# Approximate values from a learned model for real and hypothetical materials (not first-principles results)

ML-DFT (r2SCAN) run on CaRh3Zn2 [P6/mmm] finished: reflectance (633 nm) = 69.5 %
ML-HSE06 + SOC run on ZnxCd1−xSe (x = 0.4375)/InxGa1−xSb (x = 0.0625) heterostructure, strained to Ge (110) finished: predicted first layer's gap = 1.66 eV
ML-HSE06 + SOC run on InxGa1−xAs (x = 0.125)/Al0.3125Ga0.6875As0.375Sb0.625 heterostructure, strained to GaSb (001) finished: predicted first layer's gap = 0.227 eV
ML-r²SCAN+rVV10 run on BaTm2S4 [Pnma], calculated at 300 K finished: median lifetime (heat carriers) = 20.5 ps